formula	theory	remark	Schottky barrier to the conduction band [eV]
TaN(101̄0) [P6̄m2]/LaCuO₂(011̄2) Schottky contact	ML-r2SCAN+rVV10 with HSE06 band edges	this method failed a lab check	2.32
Ag(100)/NaYS₂(0001) Schottky contact	ML-r2SCAN+rVV10 with HSE06 band edges	this method failed a lab check	1.92
CrB₄(101)/CsHgF₃(100) Schottky contact	ML-r2SCAN+rVV10 with HSE06 band edges	this method failed a lab check	0.03
HoTl(100)/SrNb₂O₆(101) Schottky contact	ML-r2SCAN+rVV10 with HSE06 band edges	this method failed a lab check; 4f levels left out	0.19
Zr₂Se(010)/MgMoN₂(0001) Schottky contact	ML-r2SCAN+rVV10 with HSE06 band edges	this method failed a lab check	1.39
Pd(100)/tetragonal GeO₂(110) Schottky contact	ML-r2SCAN+rVV10 with HSE06 band edges	this method failed a lab check	0.62
P63/mmc Nd(0001) on Fm-3m CaS(100)	ML-r2SCAN+rVV10 with HSE06 band edges	this method failed a lab check; 4f levels left out	0.27
Ag₂F(101̄0)/GaF₃(101̄1) Schottky contact	ML-r2SCAN+rVV10 with HSE06 band edges	this method failed a lab check	1.81
Zr(101̄1)/BaMg₂P₂(0001) Schottky contact, fit 3	ML-r2SCAN+rVV10 with HSE06 band edges	this method failed a lab check	0.12
TaAs(103)/cubic C(111) Schottky contact	ML-r2SCAN+rVV10 with HSE06 band edges	this method failed a lab check	4.16
PtGe(001)/AlInN₂(010) [wurtzite (10-10)] Schottky contact	ML-r2SCAN+rVV10 with HSE06 band edges	this method failed a lab check	0.65
Fm-3m Co2MnSi(110) on C2/c Bi2Se3O10(110)	ML-r2SCAN+rVV10 with HSE06 band edges	this method failed a lab check	1.61
IrO₂(100)/KI(100) Schottky contact	ML-r2SCAN+rVV10 with HSE06 band edges	this method failed a lab check	2.33
P63/mmc Tm(0001) on P-31m BaSb2O6(10-11)	ML-r2SCAN+rVV10 with HSE06 band edges	this method failed a lab check; 4f levels left out	0.33
ZrH₂(101)/Ca₃SiO(001) Schottky contact	ML-r2SCAN+rVV10 with HSE06 band edges	this method failed a lab check	0.72
Mg(0001)/Li₃TaO₄(001) Schottky contact	ML-r2SCAN+rVV10 with HSE06 band edges	this method failed a lab check	1.32
MnPt(101)/MoO₃(100) Schottky contact	ML-r2SCAN+rVV10 with HSE06 band edges	this method failed a lab check	0.27
Ac(100)/MgO(100) Schottky contact	ML-r2SCAN+rVV10 with HSE06 band edges	this method failed a lab check	2.05
Fe₃C(110)/Bi₂O₂Te(103) Schottky contact	ML-r2SCAN+rVV10 with HSE06 band edges	this method failed a lab check	-0.40
Nb₃Sn(100)/CoAl₂O₄(110) Schottky contact, fit 2	ML-r2SCAN+rVV10 with HSE06 band edges	this method failed a lab check	2.49
Pt₂B(0001)/cubic HfO₂(111) Schottky contact	ML-r2SCAN+rVV10 with HSE06 band edges	this method failed a lab check	2.24
TaO₂(110)/BeS(110) Schottky contact	ML-r2SCAN+rVV10 with HSE06 band edges	this method failed a lab check	1.38
I4/m Ta4N5(100) on F-43m InP(110)	ML-r2SCAN+rVV10 with HSE06 band edges	this method failed a lab check	0.45
Mo(100)/MgCl₂(0001) Schottky contact	ML-r2SCAN+rVV10 with HSE06 band edges	this method failed a lab check	1.02
NdSe(100)/BaF₂(110) Schottky contact	ML-r2SCAN+rVV10 with HSE06 band edges	this method failed a lab check; 4f levels left out	1.13
Co₂MnSi(111)/Ba₂ZnN₂(110) Schottky contact, fit 4	ML-r2SCAN+rVV10 with HSE06 band edges	this method failed a lab check	-0.04
Pt(100)/CdSnP₂(100) Schottky contact	ML-r2SCAN+rVV10 with HSE06 band edges	this method failed a lab check	0.54
Cu(100)/BaAgSb(101̄0) Schottky contact	ML-r2SCAN+rVV10 with HSE06 band edges	this method failed a lab check	0.54
AlTi₄N₃(0001)/Y₃Al₅O₁₂(100) Schottky contact	ML-r2SCAN+rVV10 with HSE06 band edges	this method failed a lab check	1.46
Zn(0001)/cubic C(110) Schottky contact, fit 4	ML-r2SCAN+rVV10 with HSE06 band edges	this method failed a lab check	4.09
Ti₂C(100)/NaBr(100) Schottky contact, fit 2	ML-r2SCAN+rVV10 with HSE06 band edges	this method failed a lab check	1.05
PdAs₂(100)/SiC₂N₄(100) Schottky contact	ML-r2SCAN+rVV10 with HSE06 band edges	this method failed a lab check	3.58